Learned estimates of DFT results:

Task: estimate the ML-r2SCAN+rVV10 result for a neutral v$_{S}$ center in CsPrMgCd$_2$S$_3$O$_2$ (P3m1) (at the S-rich extreme).
Answer: energy of formation 3.10 eV

Task: estimate the ML-r2SCAN meta-GGA result for a neutral v$_{N}$ center in Fe$_2$AlN$_3$ (P3m1) (at the N-rich extreme).
Answer: energy of formation 1.87 eV

Task: estimate the ML-r2SCAN meta-GGA result for a neutral Ni vacancy in TaNi2Pd (I4/mmm) (Ni-rich).
Answer: energy of formation 1.74 eV

Task: estimate the ML-r2SCAN meta-GGA result for a neutral v$_{H}$ center in Hf$_4$Co$_2$H$_9$ (P-1) (at the H-rich extreme).
Answer: energy of formation 0.67 eV

Q: What does ML-r2SCAN meta-GGA give for a neutral v$_{O}$ center in CsNaZn$_3$O$_4$ (Cm) (at the O-rich extreme)?
A: The energy of formation is 4.01 eV.

Task: estimate the ML-r2SCAN meta-GGA result for a neutral v$_{Ga}$ center in luzonite-type In$_{0.25}$Ga$_{0.75}$N (at the Ga-rich extreme).
Answer: energy of formation 7.21 eV

Task: estimate the ML-r2SCAN meta-GGA result for a neutral v$_{Ga}$ center in ordered PtIn$_{0.5}$Ga$_{0.5}$ (Pmmn) (at the Ga-rich extreme).
Answer: energy of formation 2.30 eV

Q: What does ML-r2SCAN meta-GGA give for a neutral v$_{Hg}$ center in HgB$_2$SnP$_4$ (I-42m) (at the Hg-rich extreme)?
A: The energy of formation is 1.31 eV.